Surrogate-model predictions for materials that may not exist.

We ran ML-DFT-HSE06 on the (11-1) monoclinic NbBiO4 surface in C2/c (from the bulk band edges) and found that its E_vac − E_CBM is 2.36 eV. We ran ML-r²SCAN+rVV10 on the (011) triclinic BiBaSe2F surface in P-1 (from the bulk band edges) and found that its E_vac − E_CBM is 3.96 eV. When the (010) surface of UO3 in Pc (from the bulk band edges) is calculated with ML-DFT-r2SCAN, the E_vac − E_CBM is 5.76 eV. We ran ML-DFT-HSE06 on the (001) monoclinic ordered Na0.75Li0.25H2N surface in C2/c (from the bulk band edges) and found that its E_vac − E_CBM is 1.15 eV. We ran ML-DFT-HSE06 on the (010) monoclinic IrSb2 surface in P21/c (from the bulk band edges) and found that its E_vac − E_CBM is 4.38 eV. When the (101) surface of Li3UF6 in P4/nmm (from the bulk band edges) is calculated with ML-DFT-HSE06, the E_vac − E_CBM is 0.86 eV. We ran ML-r²SCAN+rVV10 on the (01-15) rhombohedral As2OSe2 surface in R-3m (from the bulk band edges) and found that its E_vac − E_CBM is 4.40 eV. We ran ML-DFT-r2SCAN on the (10-14) rhombohedral SnMgF6 surface in R-3 (from the bulk band edges) and found that its E_vac − E_CBM is 5.26 eV.